Approximate values from a learned model for real and hypothetical materials (not first-principles results):

orthorhombic Cd$_2$SbBr (space group Pmc2$_1$, #26); ML-r²SCAN+rVV10; estimated band gap E$_g$ 0.8 eV
hexagonal Ti$_3$V$_3$SiGeC$_2$(0001) slab (space group P$\bar{6}$m2, #187); ML-r²SCAN; NH$_3$ adsorption energy (r2SCAN) -1.6 eV
Ge$_{0.125}$Si$_{0.875}$/Ge heterostructure on a (001) GaAs substrate; ML-HSE06 + SOC (remark: this method failed a lab check); valence band discontinuity ΔE$_v$ (positive if higher in Si$_{0.875}$Ge$_{0.125}$) -0.5 eV
monoclinic Zr$_9$Co$_2$Sn$_2$Ir (space group Cc, #9); ML-r²SCAN; bulk modulus B$_0$ 120 GPa
orthorhombic Ca$_2$Ge(001)/rhombohedral SbI$_3$(10$\bar{1}$1); ML-r²SCAN+rVV10 (remark: this method failed a lab check); separation work 1.4 J m-2
amorphous 48.2SiO$_2$-17.6P$_2$O$_5$-34.1TiO$_2$ (mol%); ML-r²SCAN (remark: a learned potential made the glass); ε$_s$ 7.0
amorphous W48Ca27Co16P9 oxide; ML-r²SCAN with HSE06's shift (remark: a learned potential made the glass; this method failed a lab check); estimated Tauc bandgap E$_g$ 4.4 eV
monoclinic ZnV$_4$O$_{11}$ (space group C2/m, #12), O interstitial; ML-r²SCAN with HSE06 band edges (remark: further charges may be stable); (+/0) defect level above the top of the valence band 1.7 eV
Pd$_2$Ga/diamond(001) contact; ML-r²SCAN with HSE06 band edges (remark: this method failed a lab check); Φ$_{Bn}$ 4.5 eV
cubic Rb$_3$AuO(100)/TiO$_2$(112) (I4$_1$/amd); ML-r²SCAN+rVV10 (remark: this method failed a lab check); separation work 1.0 J m-2
LaSc$_{0.25}$Al$_{0.75}$O$_3$/PbTiO$_3$ heterostructure on a (001) BaZr$_{0.5}$Sn$_{0.5}$O$_3$ substrate; an ML model of a dielectric-dependent hybrid + SOC (remark: this method failed a lab check); valence band discontinuity ΔE$_v$ (positive if higher in LaAl$_{0.75}$Sc$_{0.25}$O$_3$) -0.9 eV
amorphous Ga$_{0.5}$Ti$_{0.5}$O$_{1.27}$N$_{0.32}$/4H-SiC interface; ML-r²SCAN with hybrid band edges (remark: a learned potential made the glass; this method failed a lab check); conduction band offset (Ga$_{0.5}$Ti$_{0.5}$O$_{1.27}$N$_{0.32}$ relative to 4H-SiC) -0.3 eV
cubic Ti$_6$PtPb (space group Pm$\bar{3}$, #200); ML-r²SCAN; ΔH$_f$ -0.4 eV atom⁻¹
tetragonal MoSiO$_5$ (space group P4/n, #85); ML-G0W0 with spin-orbit coupling; estimated band gap E$_g$ 4.7 eV
tetragonal SrCdAsF(102) slab (space group P4/nmm, #129); ML-r²SCAN+rVV10; surface energy 0.7 J m-2
orthorhombic BaTiO$_3$(100)/cubic GaN(110); ML-r²SCAN+rVV10 (remark: this method failed a lab check); separation work 1.9 J m-2
Bi(0001) on a BaO-terminated BaZrO$_3$(001) substrate; ML-r²SCAN+rVV10 with HSE06 band edges; Φ$_{Bn}$ 2.8 eV
tetragonal Ga$_2$CS(102) slab (space group I$\bar{4}$2d, #122), from the bulk band edges; ML-HSE; ionisation energy 6.0 eV
amorphous Si$_{91}$O$_9$ (density 2.261 g/cm³); ML-r²SCAN+rVV10 (remark: a learned potential made the glass); formation energy -0.1 eV atom⁻¹
orthorhombic AgCa$_2$O$_2$(NO$_3$) (space group Imm2, #44); ML-r²SCAN+D4; ΔH$_f$ -1.7 eV atom⁻¹
orthorhombic Sc$_7$Ir$_2$Cu$_2$ (space group Imm2, #44); ML-r²SCAN; estimated band gap E$_g$ 0.0 eV
tetragonal BaCu$_9$Pt$_4$(100) slab (space group I4/mcm, #140); ML-RPBE; O adsorption energy (RPBE) 0.3 eV
Tm/ZnO(0001) contact; ML-r²SCAN; interface energy per unit area -7.1 J m-2
LaGe/H-terminated diamond(110) contact; ML-r²SCAN; interface energy per unit area 0.0 J m-2
cubic Fr$_2$K$_2$YSnF$_9$ (space group Fm$\bar{3}$m, #225); ML-r²SCAN; shear modulus 16 GPa
amorphous 55.9SiO$_2$-25.9La$_2$O$_3$-14Sc$_2$O$_3$-4.2TiO$_2$ (mol%); ML-HSE (remark: a learned potential made the glass); estimated band gap (tail states included) 5.4 eV
amorphous Sb$_{27}$As$_{15}$S$_{58}$; ML-r²SCAN+D3 (remark: a learned potential made the glass); estimated band gap excluding tail states 1.9 eV
rhombohedral Y$_3$ScS$_6$ (space group R3, #146), Sc-on-S antisite; ML-HSE (remark: further charges may be stable); (+/0) defect level above the top of the valence band 2.7 eV
monoclinic OsZr$_2$ (space group C2/m, #12); ML-r²SCAN+rVV10; estimated band gap E$_g$ 0.0 eV
Pd$_5$In$_3$/Si(111) contact, with segregated Pd; ML-r²SCAN with HSE06 band edges (remark: this method failed a lab check); Φ$_{Bn}$ 0.6 eV
orthorhombic Ru$_2$Pd$_3$CuAl$_6$(105) slab (space group Immm, #71); ML-r²SCAN; surface energy 1.8 J m-2
orthorhombic Ga$_8$P$_7$N (space group C222$_1$, #20), temperature: 300; ML-r²SCAN; directionally averaged lattice thermal conductivity κ$_l$ at 300 K for a monoisotopic composition (Peierls–Boltzmann equation, r2SCAN) 33 W m⁻¹ K⁻¹